Throughout this document, values are a machine-learned model's estimates of what the named functional would produce, not calculations or measurements. Some random noise has been added.

The surrogate r2SCAN+rVV10 data give the relaxed separation work (lower of the values for leaving the impurity on the film or on the substrate) for a film of Ni(111) on KTaO3(110) (cubic perovskite structure) with O at an areal density of 3.3 nm^-2 at the interface (remark: this method failed a lab check: a work of adhesion's change between two substrates) as about 1.35 J/m2.
The surrogate r2SCAN functional places the interfacial work of separation (both surfaces relaxed, impurity retained by the one that binds it more strongly) for the Cu(111)/B-ended aluminium diboride-type MgB2(10-14) stack with O at an areal density of 9.7 nm^-2 between the layers (remark: not checked against measurements) at about 0.66 J/m².
Modelling Tl(0001) deposited over 12.8 atoms/nm² of H on LiTaO3(10-10) (lithium niobate structure) (remark: not checked against measurements) with surrogate r2SCAN, one finds that the work of separation (relaxed, with the impurity staying on whichever surface gives the lower energy) is 0.06 J/m².
For the W(110)/S-ended Ti2SC(0001) (211 MAX structure) junction incorporating 3/4 ML of Mn (remark: this method has passed no lab check, and failed one on pairs that react), we find the surrogate r2SCAN+rVV10 relaxed adhesion energy (work per area to split the interface, minimized over which surface keeps the impurity) to be 3.43 J/m2.
Density functional theory with surrogate r2SCAN puts the interfacial work of separation (both surfaces relaxed, impurity retained by the one that binds it more strongly) for the Fe(110)/α-MoB-type MoB(112) interface with 10.4 atoms/nm² of P (remark: not checked against measurements) at 2.16 J/m2.
According to surrogate r2SCAN+rVV10, the interfacial work of separation (both surfaces relaxed, impurity retained by the one that binds it more strongly) for the Ga(010)/CaTiO3(001) (orthorhombic perovskite structure) stack with 4.0 N atoms per square nanometre between the layers (remark: this method failed a lab check: a work of adhesion's change between two substrates) equals 0.8 J/m2.
For a system consisting of an overlayer of Ce(111) on delafossite-type PtCoO2(11-20) with C impurities at 5.8e14 cm⁻² at the buried interface (remark: not checked against measurements), the surrogate r2SCAN work of separation is 4.1 J/m².
System: a film of Rh(001) on In2O3(110) (bixbyite structure) with 0.42 ML of O at the interface (remark: not checked against measurements); functional: surrogate r2SCAN; film-substrate work of separation (including relaxation, with the impurity remaining on the surface where it is more stable): 0.77 J/m2.
Entry for an interface holding 11.2 atoms of H per square nanometre between Mo(110) and A-type sesquioxide-type La2O3(0001) (remark: not checked against measurements): surrogate r2SCAN relaxed work of separation (impurity left on the energetically preferred surface) = 0.6 J/m².
The value we adopt for the surrogate r2SCAN+rVV10 interfacial work of separation of Ir(111) on Al-ended Ti3AlC2(0001) (312 MAX structure) with O at a dose of 5.3e14 cm^-2 where the two meet (remark: this method has passed no lab check, and failed one on pairs that react) is about 4.24 J/m².
At the surrogate r2SCAN+rVV10 level, the relaxed work of separation for the In(101)/sinoite-type Si2N2O(010) interface with 5.8 C atoms per square nanometre (remark: this method failed its lab check) is 0.5 J/m².
Surrogate r2SCAN | the interface between In(101) and baddeleyite-type HfO2(-111) containing 10.7 Zr atoms per square nanometre (remark: not checked against measurements) | relaxed work of separation (impurity left on the energetically preferred surface) | 2.0 J/m2
Going by surrogate r2SCAN+rVV10, the relaxed separation work for Pt(001) on β-silicon nitride-type Si3N4(0001) with S at 10.0 atoms per nm² where the two meet (remark: this method failed its lab check) should be about 0.7 J/m2.
Property: interfacial work of separation (both surfaces relaxed, impurity retained by the one that binds it more strongly); system: Pt(111) deposited over 12.3 atoms/nm² of F on CeO2(111) (fluorite structure) (remark: this method failed a lab check: a work of adhesion's change between two substrates); surrogate r2SCAN+rVV10 value: 1.8 J/m2.
With exchange and correlation described by surrogate r2SCAN+rVV10, the work of separation (relaxed separated slabs minus the joined interface, per unit area, with the impurity on its preferred side) for a layer of Al(111) on a substrate of MgB-ended MgB2(10-14) (aluminium diboride structure) with Cl at a dose of 6.8e14 cm^-2 sandwiched between them (remark: this method has passed no lab check, and failed one on pairs that react) is 0.45 J/m².
Surrogate r2SCAN+rVV10 work of separation (relaxed, with the impurity staying on whichever surface gives the lower energy) for the Ga(010)/W2C(111) (ζ-Fe2N structure) stack with P at an areal density of 10.9 nm^-2 between the layers (remark: this method has passed no lab check, and failed one on pairs that react): 1.3 J/m2.
For the relaxed work of separation (cost per unit area of detaching the film, with the impurity on the more favourable face) of Rh(001) bonded to corundum-type Ga2O3(11-20) with 0.45 ML of B in between (remark: not checked against measurements), surrogate r2SCAN yields 1.3 J/m².
In the case of Sb(0001) on C54-type TiSi2(001) with 13.9 F atoms per square nanometre trapped beneath the film (remark: this method has passed no lab check, and failed one on pairs that react), the separation energy per unit area (after relaxation, impurity kept on the side that minimizes the energy) from surrogate r2SCAN+rVV10 is 0.51 J/m2.
